Estimates, from a fitted model

Columns: ML-estimated lattice parameter [ångströms]; ML-estimated heat of formation [eV/atom]; ML-estimated atomic volume [Å³ per atom]; ML-estimated θ_D [K]
cubic Zr4(Se2S)3 (F-43m) 4.73 -1.59 24.0 237
tetragonal Sc2MnCa5B2 (P4/mbm) 7.9 -0.22 27.4 294
tetragonal Pd1.35Mn0.71P0.846Ba0.094 (P4/nmm) 9.4 -0.61 15.37 258
tetragonal Sm10In20Pt9 (P4/nmm) 7.0 -0.82 22.6 219
tetragonal KCd2Ge2 (I4/mmm) 4.50 -0.14 24.7 234
tetragonal Ca2LiGaSi2 (P4/nmm) 4.80 -0.50 21.4 420
hexagonal Hg3PS4Cl (P6_3mc) 7.7 -0.39 23.9 164
tetragonal Si5Ir (I4/mcm) 7.5 -0.26 15.37 454
tetragonal PbNdO2Br (I4/mmm) 4.40 -2.43 20.5 209
cubic MgGdIn2 (Fm-3m) 6.14 -0.47 24.4 215
tetragonal Mn2Sr5 (P4/mbm) 10.1 0.07 40.9 157
cubic NiP4S8 (F-43m) 7.6 -0.33 20.9 240
P4/mnc Cs5HS4I2O12 8.2 -1.76 22.4 165
Im-3m NNbAuMoW 3.72 -0.38 13.95 327
cubic Ru3Co7 (Im-3m) 2.91 0.06 11.98 465
hexagonal Tl(GaMo)3 (P6_3/m) 9.5 -0.05 17.10 313
cubic TiPd0.4Cu1.6In (Fm-3m) 6.4 -0.30 15.38 286
P63/mmc PtSi0.85P0.012As0.108Ge0.035 6.09 -0.56 15.07 267
rhombohedral Sn0.8In0.2Bi2Te4 (R-3m) 4.32 -0.26 32.7 151
trigonal Cs3Sb1.78Bi0.22Cl9 (P321) 9.0 -1.59 33.4 147
P32 AuCsF4 7.2 -1.88 20.1 140
cubic NaNbTeO6 (Fd-3m) 7.7 -2.02 12.98 430
trigonal NdAlGe2 (P-3m1) 4.26 -0.64 21.5 283
cubic CoPtS (P2_13) 5.42 -0.37 14.10 309